In what follows, the ML-estimated band gap of K4AlAg3Se5 is taken as 3.97 eV.
In what follows, the ML-estimated band gap of Sn0.8Si0.2O2 is taken as 3.95 eV.
In what follows, the ML-estimated band gap of CsDyZnO3 is taken as 4.04 eV.
In what follows, the ML-estimated band gap of NaGa(TeO4)2 is taken as 3.35 eV.